Neural-network predictions:

We ran ML-r2SCAN on Ba2Ag3In6 (P-62m) and found that its predicted band gap is 0.0 eV. When Ba2H6Mn (#225) is calculated with ML-r2SCAN, the predicted band gap is 0.2 eV. When ClH9O4Si13 (#4) is calculated with ML-r²SCAN+rVV10, the predicted band gap is 2.1 eV. We ran ML-r2SCAN on GeHf4P2Ti (#140) and found that its predicted band gap is 0.0 eV.